crystal; symmetry; case; theory; remark; result
rhombohedral CsScSe2; R3m, no. 160; -; ML-r2SCAN; -; electron band mass 0.60 m0
B0.9Sm0.1O1.67N0.19 on GaN; -; -; ML-r²SCAN with hybrid band edges; "a learned potential made the glass; this method failed a lab check; 4f levels left out"; barrier height for electrons going from the semiconductor to the insulator 3.83 eV
cubic NaBr(100) on top of monoclinic Gd3BiO3(100); -; -; ML-r²SCAN+rVV10 with HSE06 band edges; 4f levels left out; barrier height for holes going from the film to the substrate -5.19 eV
amorphous Zn0.45Ti0.39Al0.16O1.47; -; -; ML-r²SCAN+rVV10; a learned potential made the glass; Young's modulus E 110 GPa
Rb5Hf2Sc4Te14Au3; P2/m; -; ML-r²SCAN+rVV10; -; shear modulus G 17.7 GPa
monolayer WSSe (S side down) on a Sb(01-12) electrode; -; -; ML-r²SCAN+rVV10; -; unrelaxed work of adhesion 0.35 J/m2
rhombohedral Mo15Sb16O84(SO4); R3m, no. 160; -; ML-HSE06; -; estimated band gap E_g 3.87 eV
monolayer ZrSe3 on a Pt(111) electrode; -; -; ML-r²SCAN+rVV10 with HSE06 band edges; this method failed a lab check; n-type Schottky barrier height 0.33 eV
AgBeGaS3; P21; (101) surface; ML-r2SCAN; -; valence band maximum below the vacuum level 6.24 eV
Si0.03125Ge0.96875/AlP on AlP0.8125Sb0.1875(001); -; -; ML-HSE06 + SOC; this method failed a lab check; barrier height for electrons going from the first layer to the second layer -0.50 eV
monoclinic Sb7Ir7PbS9; P2_1, no. 4; v_S⁰ center, at the S-rich extreme; ML-r²SCAN+rVV10; -; ΔE_f 3.02 eV
tetragonal La2PTeF; I-4m2, no. 119; -; ML-r2SCAN; without LO-TO splitting; ω_max(Γ) 288 1/cm
amorphous Zn0.9Ti0.1O1.1; -; -; ML-r²SCAN+rVV10; a learned potential made the glass; Young's modulus E 90 GPa
Cr; Im-3m; dilute Mn solute; ML-r2SCAN; -; heat of solution with respect to the pure elemental solute 0.26 eV
rhombohedral AlF3(01-12)/orthorhombic RuAl2(001) stack, lattice match 2; -; -; ML-r²SCAN+rVV10; this method failed a lab check; work of separation (WoS) 0.78 J/m2
Pb2OsO5; Immm; (100) surface; ML-r2SCAN; -; vacuum work function 5.03 eV
monoclinic ordered SSn0.5Ge0.5O4; C2/m, no. 12; -; ML-r²SCAN+U; -; electron band mass 1.12 m0
monoclinic YGeNbO6; P2_1/c, no. 14; v_O⁰ center, at the O-rich extreme; ML-r2SCAN; -; ΔE_f 4.06 eV
monolayer PtTe2 on a Pb(110) electrode; -; -; ML-r²SCAN+rVV10 with HSE06 band edges; this method failed a lab check; n-type Schottky barrier height 0.63 eV
amorphous SiO2/HfO2 with an oxide layer of 50% Cs and 50% Gd; -; -; ML-r2SCAN; "a learned potential made the glass; this method failed a lab check; the HfO2 is largely crystalline"; ΔV_T -1.185 V
monoclinic K2Li8Ge3S11; Pc, no. 7; at a temperature of 300 K; ML-r2SCAN; -; isotopically pure lattice thermal conductivity 0.73 W/m-K
amorphous Al86Hf14 oxide; -; -; ML-r2SCAN; a learned potential made the glass; ε(0) 10.0
Ba2SrTi3O9; Cmm2; -; ML-r2SCAN; -; incompressibility 140 GPa
Ta(110) deposited on LiCl(110); -; -; ML-r²SCAN+rVV10; this method failed a lab check; interfacial cleavage energy 0.73 J/m2
tetragonal YPt2Si2; P4/nmm, no. 129; -; ML-r2SCAN; -; unscreened plasma frequency 4.92 eV
monoclinic AlAs3O9; P2_1/c, no. 14; -; ML-r2SCAN; -; high-frequency relative permittivity 2.88
ScZr2Bi; Cmcm; (110) surface; ML-r2SCAN; -; vacuum work function 3.46 eV
monoclinic Zr5O2Sb; C2/c, no. 15; (311) surface plane; ML-RPBE; -; RPBE adsorption energy of H -1.15 eV
Ir(001) deposited on TaC(110); -; -; ML-r²SCAN+rVV10; this method failed a lab check; interfacial cleavage energy 5.47 J/m2
La(111) deposited on Ti-ended PbTiO3(100); -; -; ML-r²SCAN+rVV10 with HSE06 band edges; -; n-type Schottky barrier height 0.26 eV
amorphous Al43Te35Sr22 oxide; -; -; ML-r2SCAN; a learned potential made the glass; estimated E_gap (incl. tail states) 3.09 eV
cubic SrY2O4; Fd-3m, no. 227; O_i center, optimal growth conditions for forming the defect; ML-r²SCAN with HSE06 band edges; further charges may be stable; formation energy ΔE_f with the Fermi level at the center of the bandgap 1.36 eV